Estimates, from a fitted model

Columns: ML-estimated Debye temperature [K]; ML-estimated compression modulus [GPa]
AgSi₂As₂: 285, 64
GaNb₀.₈₁Mn₁.₁₉B₂: 591, 180
SrGa₀.₃₃Al₀.₆₇Ge: 280, 50
LuGa2 (P6/mmm): 286, 81
BaNGe: 254, 55
Pr(Sb3Co)4: 297, 91
Cr₁.₂₁S₁.₅Se₀.₅: 354, 70
Si2.51Mo5P0.49: 475, 244